Estimated by a model fitted to DFT

estimated r2SCAN+rVV10 run on film of B2 YAg(111) on loellingite FeAs2(010) (remark: this method failed a lab check: work of separation) finished: work of separation W_sep = 3.01 J/m2
estimated r2SCAN+rVV10 run on film of tetragonal Hf2Si(001) on rhombohedral TlBiTe2(10-14) (remark: this method failed a lab check: work of separation) finished: work of separation W_sep = 2.52 J/m2
estimated r2SCAN+rVV10 run on film of cubic Laves phase HfMo2(111) on cubic YIr2(111) finished: work of separation W_sep = 6.19 J/m2
estimated r2SCAN+rVV10 run on film of monoclinic ScAl3N4(010) [wurtzite (11-20)] on orthorhombic OsP2(010) finished: work of separation W_sep = 2.17 J/m2
estimated r2SCAN+rVV10 run on film of hexagonal Zr(10-10) on bcc Li(110) finished: work of separation W_sep = 1.75 J/m2
estimated r2SCAN+rVV10 run on film of β-W(110) on AlB2-type YSi2(11-20) finished: work of separation W_sep = 3.73 J/m2
estimated r2SCAN+rVV10 run on P4/mbm YB4(100) on R-3m PdCoO2(01-15) finished: work of separation W_sep = 3.26 J/m2
estimated r2SCAN+rVV10 run on Fdd2 Sr3P4(110) on I-42d CdSnP2(100) finished: work of separation W_sep = 1.01 J/m2